Throughout this document, values are a machine-learned model's estimates of what the named functional would produce, not calculations or measurements. Some random noise has been added.

ML-HSE06 puts the pairwise binding energy for the nearest-neighbour configuration of a single Sc atom replacing Ge and interstitial Nb in SiGe, ordered as zinc blende (the real alloy is random) (remark: all defects neutral) at about 1.8 eV.
Within ML-r2SCAN, the energy of segregation (dopant at the optimal interface site minus dopant in the semiconductor) for one Pt atom in an interstitial position where La4Rh3 meets Si(111) (remark: an idealized interface) comes to -2.0 eV.
Note on substitutional Se at the interface that Si(110) forms with Pb (remark: an idealized interface): segregation energy with ML-r2SCAN is about -2.47 eV.
Estimated work of separation (relaxed, with the impurity staying on whichever surface gives the lower energy) for Rh(001) in contact with rhombohedral trifluoride-type AlF3(10-10) across an interface containing H at an areal density of 7.5 nm^-2 (remark: not checked against measurements) (ML-r2SCAN): 0.1 J/m2.
The relaxed film-substrate work of separation that ML-r2SCAN+rVV10 assigns to Au(001)/PtCoO2(01-12) (delafossite structure) with P at 8.1 atoms per nm² between film and substrate (remark: this method has passed no lab check, and failed one on pairs that react) is 1.8 J/m².
The predicted binding energy for one vanadium atom in place of a host N atom adjacent to the S interstitial in orthorhombic Si2N2O (remark: all defects neutral), using ML-HSE06, is about 2.5 eV.
In this work, the relaxed film-substrate work of separation for the Pd(111)-on-C-ended tungsten carbide-type WC(0001) interface carrying 8.0e14 atoms/cm² of B (remark: this method has passed no lab check, and failed one on pairs that react) at the ML-r2SCAN+rVV10 level is 2.3 J/m2.
Based on ML-r2SCAN+rVV10, the relaxed work of adhesion for TaN(110) (rock salt structure) covered first with an amount of O equivalent to 1.09 ML and then with In(101) (remark: this method has passed no lab check, and failed one on pairs that react) is estimated at 0.6 J/m².
The ML-r2SCAN relaxed separation energy per unit area for an interface holding N impurities at 6.0e14 cm⁻² between Sn(100) and C54-type TiSi2(001) (remark: not checked against measurements) is 0.4 J/m².
Within ML-r2SCAN, the best-site segregation energy (interface minus semiconductor interior) for Er5Si3 on Si(111) with the Bi_Si substitutional defect at the interface (remark: an idealized interface) comes to -2.4 eV.
The value we adopt for the ML-r2SCAN relaxed work of adhesion of rock salt-type TiN(110) coated with Nb(110), with 11.3 Al atoms per square nanometre at the boundary (remark: not checked against measurements) is about 2.72 J/m².
